Properties predicted by machine learning (not first-principles results):

Q: What does ML-DFT-r2SCAN give for hexagonal Ag₄Al₅Mn₁₅Nb₃W₁₂ [P-6m2]?
A: The width of hyperbolic range is 0.000 eV.

Q: What does ML-DFT-r2SCAN give for rhombohedral La₂MgRh₄Zr₃ [R-3m]?
A: The width of hyperbolic range is 0.000 eV.